Surrogate-model predictions

Task: estimate the ML-r2SCAN+rVV10 result for Pd(111) on top of K₂SnCl₆(100) (remark: this method failed a lab check: work of separation).
Answer: work of separation W_sep 0.4 J m⁻²

Task: estimate the ML-r2SCAN+rVV10 result for I4/mmm NbPd3(112) on R-3c AlF3(0001) (remark: this method failed a lab check: work of separation).
Answer: work of separation W_sep 1.08 J m⁻²

Task: estimate the ML-r2SCAN+rVV10 result for the interface between Bi(0001) and NaF(001) (remark: this method failed a lab check: a work of adhesion's change between two substrates).
Answer: work of separation W_sep 0.18 J m⁻²

Q: What does ML-r2SCAN+rVV10 give for Ra(110) on top of MoP(101̄0)?
A: The work of separation W_sep is 2.13 J m⁻².

Q: What does ML-r2SCAN+rVV10 give for TaSe₃(001) on top of MgPd(100)?
A: The work of separation W_sep is 1.56 J m⁻².

Q: What does ML-r2SCAN+rVV10 give for YAg(100) on top of hexagonal La(0001)?
A: The work of separation W_sep is 2.03 J m⁻².

Task: estimate the ML-r2SCAN+rVV10 result for P63/mmc Ru(0001) on Pnma PtSi(100).
Answer: work of separation W_sep 4.06 J m⁻²

Task: estimate the ML-r2SCAN+rVV10 result for MgMoO₄(110) on top of LaSeF(101̄2).
Answer: work of separation W_sep 0.77 J m⁻²